# Machine-learning estimates for materials that may not exist

Calculations on non-crystalline Te₅₅Sb₁₈S₁₇Si₁₀ with ML-HSE (remark: a learned potential made the glass) yield an estimated gap without tail states of 1.5 eV.
Calculations on non-crystalline Se₃₆Ge₃₄Te₁₇S₁₃ with ML-r2SCAN+D3 (remark: a learned potential made the glass) yield an estimated gap without tail states of 1.4 eV.
With ML-HSE, we obtain for non-crystalline Si₀.₈₉Zr₀.₁₁O₁.₃₁N₀.₄₆ (remark: a learned potential made the glass) an estimated gap with tail states of 3.9 eV.
Calculations on non-crystalline S₇₇Ga₁₂Sb₇Si₄ with ML-HSE (remark: a learned potential made the glass) yield an estimated gap without tail states of 2.2 eV.
Calculations on amorphous Y33Sr30Al23Si14 oxide with ML-HSE (remark: a learned potential made the glass) yield an estimated gap with tail states of 5.0 eV.
Calculations on non-crystalline Te₄₅S₁₇Si₁₃Sb₁₃As₁₂ with ML-r2SCAN+D3 (remark: a learned potential made the glass) yield an estimated gap without tail states of 1.3 eV.
With ML-r²SCAN, we obtain for non-crystalline Al₀.₆₄Si₀.₃₆O₁.₂₆N₀.₂₈ (remark: a learned potential made the glass) an estimated gap with tail states of 3.6 eV.
Calculations on amorphous La51Al39Si10 oxide with ML-r²SCAN (remark: a learned potential made the glass) yield an estimated gap with tail states of 4.2 eV.
Calculations on non-crystalline Se₅₀Po₂₇As₂₃ with ML-HSE (remark: a learned potential made the glass) yield an estimated gap without tail states of 1.7 eV.
With ML-r²SCAN, we obtain for non-crystalline Si₀.₉₆Sc₀.₀₄O₁.₄₂N₀.₃₈ (remark: a learned potential made the glass) an estimated gap with tail states of 3.6 eV.
With ML-r2SCAN+D3, we obtain for amorphous As23Sb6Se33Te38 (remark: a learned potential made the glass) an estimated gap without tail states of 1.2 eV.
With ML-HSE, we obtain for non-crystalline Te₅₄Sb₂₂Si₁₂As₁₂ (remark: a learned potential made the glass) an estimated gap without tail states of 1.4 eV.
With ML-HSE, we obtain for non-crystalline Te₄₅Ge₃₄Ga₂₁ (remark: a learned potential made the glass) an estimated gap without tail states of 1.5 eV.
With ML-r2SCAN+D3, we obtain for amorphous Ge52S42Se6 (remark: a learned potential made the glass) an estimated gap without tail states of 1.6 eV.
With ML-HSE, we obtain for non-crystalline Si₀.₈₇Sc₀.₁₃O₀.₉₇N₀.₆₅ (remark: a learned potential made the glass) an estimated gap with tail states of 4.2 eV.
With ML-HSE, we obtain for amorphous La55As45 oxynitride with 12% N (remark: a learned potential made the glass) an estimated gap with tail states of 4.2 eV.
With ML-r²SCAN, we obtain for non-crystalline La₀.₄₃Sc₀.₃₂Si₀.₂₁Ti₀.₀₄O₁.₁N₀.₃₅ (remark: a learned potential made the glass) an estimated gap with tail states of 2.9 eV.
With ML-r2SCAN+D3, we obtain for amorphous Si32Te68 (remark: a learned potential made the glass) an estimated gap without tail states of 1.4 eV.
With ML-HSE, we obtain for amorphous As29Se71 (remark: a learned potential made the glass) an estimated gap without tail states of 2.2 eV.
Calculations on non-crystalline Al₂O₃-Sc₂O₃-Ta₂O₅ (33 mol% Sc₂O₃ and 16 mol% Ta₂O₅, balance Al₂O₃) with ML-r²SCAN (remark: a learned potential made the glass) yield an estimated gap with tail states of 4.0 eV.
Calculations on amorphous Ge15As24Sb21Se30Te10 with ML-HSE (remark: a learned potential made the glass) yield an estimated gap without tail states of 1.6 eV.
Calculations on non-crystalline Si₀.₈₂Ti₀.₁Y₀.₀₈O₁.₁₇N₀.₅₃ with ML-r²SCAN (remark: a learned potential made the glass) yield an estimated gap with tail states of 2.2 eV.
With ML-HSE, we obtain for non-crystalline Al₂O₃-Sc₂O₃-SiO₂ (24.3 mol% Sc₂O₃ and 19.8 mol% SiO₂, balance Al₂O₃) (remark: a learned potential made the glass) an estimated gap with tail states of 5.4 eV.
With ML-HSE, we obtain for amorphous Si58Sc42 oxide (remark: a learned potential made the glass) an estimated gap with tail states of 5.6 eV.